Output of a DFT surrogate for possibly hypothetical materials

crystal  symmetry  system  functional  remark  result
Ca2NF (calcium nitride fluoride)  Fd-3m  Sc incorporated on the Ca sublattice  ML-HSE  further charges may be stable  ε(+1/0) − Ev 2.29 eV
TaV2/Ge(001)  -  -  ML-r²SCAN  -  interfacial energy σ 0.37 J m-2